ML-r²SCAN gives Bi<sub>2</sub>SrF<sub>8</sub> (space group C2/m) an ε<sub>inf</sub> of 3.05. an ML model of a dielectric-dependent hybrid + spin-orbit coupling gives the interface of PbSnO<sub>3</sub> with PbZrO<sub>3</sub>, coherently strained to (001)-oriented PbTiO<sub>3</sub> (remark: this method failed a lab check) a conduction band discontinuity ΔE<sub>c</sub> (positive if higher in PbZrO<sub>3</sub>) of 0.56 eV. ML-r²SCAN gives AlGaAgP<sub>5</sub> (space group I-4) an electron band mass of 0.51 mₑ. ML-r²SCAN predicts that a neutral O vacancy in Sc2InO (space group Cmcm) (O-rich) has an energy of formation of 6.43 eV. ML-r²SCAN+rVV10 with HSE06 band edges predicts that the cubic Rb<sub>2</sub>O(111)/Cs<sub>2</sub>MnO<sub>2</sub>(001) [I4/mmm] heterojunction, lattice match 2 has a valence band discontinuity ΔE<sub>v</sub> (positive if higher in Rb<sub>2</sub>O) of 0.26 eV. ML-r²SCAN gives a-SiO<sub>2</sub> with a Ba<sub>3</sub>Al metal gate (remark: a learned potential made the glass) an unrelaxed work of adhesion of 2.75 J/m2. ML-r²SCAN+rVV10 gives LiNa<sub>2</sub>GeP<sub>4</sub> (space group Ibam) a formation enthalpy of -0.40 eV atom⁻¹. ML-r²SCAN gives In<sub>2</sub>Zn<sub>4</sub>Mn<sub>3</sub>Te<sub>4</sub>Se<sub>6</sub> (space group P-1) an average linear thermal expansion coefficient at room temperature of 7.3 ×10⁻⁶ K⁻¹.